Estimates, from a fitted model

Columns: ML-estimated band gap [eV]; ML-estimated heat of formation [eV/at.]
Mn4S2.92Se0.08 = 1.70, -0.77
Dy2 S4 Se1 Si1 = 2.35, -1.74
Cs2Y1.8Tl0.2Sb2S9 = 2.12, -1.18
Ga1 Gd1 O8 Sb2 = 3.62, -2.25
Bi1 O3 Si1 = 3.26, -2.22
KRbMnI4 = 3.56, -1.30
Al4 Cu1 Hg1 S8 = 2.34, -1.07
Tl0.1Cs3.9HgSe4HO0.5 = 1.62, -0.95
Sr2Li6Cr4O17 = 2.37, -2.25
Cu3 La1 S3 = 1.64, -1.07
Li0.26Zn0.5Ge1.74Ga0.5N3 = 3.27, -0.44
Eu2 Ga1 S5 Sb1 = 1.79, -1.45
Ba1 O8 P2 Se1 = 5.22, -2.36
K0.5Cs0.5S = 2.40, -1.14
Li2C0.7Ca0.3N2 = 4.27, -0.77
BaDyO3 = 4.04, -3.31
In0.91Cu1.09Se2.5 = 0.89, -0.45
Cs0.6Rb0.4Tl0.89Cl3 = 2.61, -1.50
Dy2 Er2 K2 S7 = 2.91, -2.21
In0.85Ga0.15As0.2Sb0.8 = 0.23, -0.17
Mg0.63Cd2.37P2 = 1.03, -0.36
S3 Te1 Zn1 (C2/m) = 1.82, -0.34
Mn0.08Sr0.92Cl2 = 6.12, -2.75
TiCo0.18Ni0.82O3 = 2.35, -2.48